All results below come from a machine-learned surrogate that estimates what the named method would give; none is a calculation or measurement. Some random noise has been added.

Here the binding energy of the complex for neutral pair from neutral constituents (positive if bound) for H_Ge–S_i in zinc blende Si0.5Ge0.5 (ordered alloy) is given by surrogate HSE06 as about 3.2 eV.
With exchange and correlation described by surrogate HSE06, the binding energy (positive if they attract) (between neutral defects) for the niobium–vacancy pair (V_{Si}–Nb_{Si}) in diamond cubic Si is 3.26 eV.
The association energy for neutral pair from neutral constituents (energy cost of separating the pair) obtained with surrogate HSE06 for the Be-Cu pair (Be(Ge)–Cu(i)) in diamond-cubic Ge is 1.5 eV.
Checked the surrogate HSE06 binding energy (positive if they attract) (between neutral defects) for Cr on Ge's site next to interstitial B in zinc-blende SiGe (F-43m, an ordered alloy) and got 3.1 eV.
Turning to the Re-Zn pair (Re_Ge–Zn_i) in α-Ge, the surrogate HSE06 binding energy (positive = bound) for neutral pair from neutral constituents amounts to about 1.9 eV.
Applied to the N–H complex (N_i–H_i) in α-Ge, surrogate HSE06 gives the pairing energy for neutral pair from neutral constituents (isolated defects minus complex) as 3.0 eV.
Density functional theory with surrogate HSE06 puts the binding energy (positive if they attract) (between neutral defects) for a defect pair of a substitutional Fe atom and a substitutional Ag atom in diamond-cubic germanium at 0.1 eV.
For the O_i–Y_Ge pair in diamond-cubic germanium (Fd-3m, no. 227), the pair binding energy (neutral pair from neutral constituents, positive = bound) at the surrogate HSE06 level of theory is 1.3 eV.
The binding energy (positive if they attract) (between neutral defects) that surrogate HSE06 assigns to a pair made of germanium-site oxygen and the niobium interstitial in zinc-blende Si₀.₅Ge₀.₅ (ordered mixed crystal) is 2.31 eV.
Surrogate HSE06 predicts the pair binding energy for neutral defects (positive if bound) for a pair made of tin at the germanium position and calcium at the germanium position in zinc-blende SiGe (an ordered alloy) to be 0.0 eV.
With surrogate HSE06, the binding energy (positive if they attract) (between neutral defects) for Cd on Ge's site next to Sc on Ge's site in zinc-blende SiGe (F-43m, an ordered alloy) is 0.50 eV.
The surrogate HSE06 complex binding energy for neutral pair from neutral constituents (> 0 is attractive) for a complex of a substitutional Bi atom and a substitutional vanadium atom in Si-I is 1.6 eV.
The table lists the surrogate HSE06 binding energy E_b (neutral defects, isolated defects minus complex) for a pair made of Nb in an interstitial position and Ta in an interstitial position (Nb_i–Ta_i) in α-germanium as 2.0 eV.
Estimated neutral-interstitial binding energy for the Na interstitial added to a monovacancy with three Be substituted in its first shell in diamond cubic Si (Fd-3m) (surrogate HSE06): 3.3 eV.
For the C_{Ge}-Pt_{Si} associate in zinc-blende Si0.5Ge0.5 (atomically ordered alloy), we find the surrogate HSE06 binding energy (positive means attraction) for neutral defects to be 0.7 eV.
Surrogate HSE06 | Pt on Si's site next to interstitial Sc in diamond cubic Si (Fd-3m) | binding energy (positive if they attract) (between neutral defects) | about 1.5 eV
